In place of calculations or measurements, all entries below give a machine-learned model's estimate of what the named method would yield. Some random noise has been added.

Next is the complex formed by Mn at an interstitial site and a substitutional Au impurity at the La site in rhombohedral perovskite LaAlO3, where surrogate hybrid DFT (HSE06) puts the E_b for neutral pair from neutral constituents (positive if bound) at 6.21 eV.
If you need the binding energy (positive if they attract) (between neutral defects) for a complex of Br substituting for O and a Mn interstitial defect (Br_O–Mn_i) in rhombohedral LaAlO3, surrogate hybrid DFT (HSE06) gives 0.2 eV.
When the hydrogen-niobium pair (Hᵢ–Nb_Cu) in cuprite Cu₂O is treated with surrogate hybrid DFT (HSE06), the binding energy (positive if they attract) (between neutral defects) is about 1.8 eV.
The table lists the surrogate hybrid DFT (HSE06) pair binding energy for neutral defects (energy cost of separating the pair) for Pd on In's site next to Sb on O's site in bixbyite In2O3 (Ia-3) as 0.8 eV.
Surrogate hybrid DFT (HSE06) predicts the Eb for neutral pair from neutral constituents (> 0 is attractive) for a sodium–hydrogen defect pair (Na_i–H_N) in zinc-blende boron nitride to be 7.16 eV.
For F occupying one Se site and an added O atom on top of the layer in adjacent positions in the ML MoSe<sub>2</sub> lattice (remark: all defects neutral), the surrogate hybrid DFT (HSE06) pair binding energy is 1.19 eV.
With the surrogate hybrid DFT (HSE06) functional, the binding energy (positive if they attract) (between neutral defects) for a fluorine-on-oxygen substitution next to a phosphorus-on-oxygen substitution in rutile GeO2 works out to 2.1 eV.
